Sb (0001)/AlGaN2 (100) [wurtzite (11-20)] was studied in ML-r2SCAN+rVV10 (remark: this method failed a lab check), where its W_sep equals 0.60 J/m². Within ML-r2SCAN meta-GGA, KCdF3 (space group P2/m) is found to have an effective mass of electrons of 0.55 m_0. Within ML-HSE06 hybrid DFT, Si(Al) in triclinic K3AlAs2 (space group P-1, triclinic) (remark: further charges may be stable) is found to have a charge-state transition level (0/+) referenced to the VBM of 1.06 eV. Within ML-r2SCAN+U, the (10-1) facet of monoclinic Ba6Ca3Ga4Fe2O18 (space group P21/m, monoclinic) (from the bulk band edges) is found to have an ionization energy of 4.29 eV. trigonal CaScAsF2 (space group P3m1, trigonal) was studied in ML-r2SCAN meta-GGA, where its static dielectric constant κ equals 20.2. Ti3CdY5 (space group Imma) was studied in ML-r2SCAN meta-GGA, where its bulk elastic modulus equals 55 GPa. Within ML-r2SCAN meta-GGA, a dilute Cu solute in Ir (space group Fm-3m) is found to have a solution energy relative to the elemental solute of 0.48 eV. Within ML-r2SCAN meta-GGA, orthorhombic MnScN2 (space group Pmmn, orthorhombic) (temperature: 300) is found to have an isotopically pure average lattice thermal conductivity at 300 K (r2SCAN, BTE) of 19.0 W/(m K). Within ML-HSE06 hybrid DFT, tetragonal SrEuH2Br2 (space group P4mm, tetragonal) is found to have a predicted band gap Eg of 2.84 eV. Within ML-r2SCAN+rVV10, MgBeTe2 (space group P63mc) is found to have a bulk elastic modulus of 49.1 GPa. an a-Er2Ca2O5/GaN stack was studied in ML-r2SCAN with hybrid band edges (remark: a learned potential made the glass; this method failed a lab check; 4f levels left out), where its conduction band offset (Er2Ca2O5 relative to GaN) equals 1.25 eV. the CdSTe (Te content 87.5%)–CdMgTe (Cd content 31.25%) heterointerface, pseudomorphic on CdTe(001) was studied in ML-HSE06 with spin–orbit coupling (remark: this method failed a lab check), where its valence-band edge of CdS0.125Te0.875 above that of Cd0.3125Mg0.6875Te equals 0.40 eV.